Crystal, Space group, Functional, Elastic constant (C11) [GPa]
Pt2ZrS3, Cc, ML-r²SCAN, 144
Mg4ZrMnF16, Pm, ML-r²SCAN, 129
IrAuTe4, R3m, ML-r²SCAN, 92
Mg23Zn8SnS32, P-42m, ML-r²SCAN, 87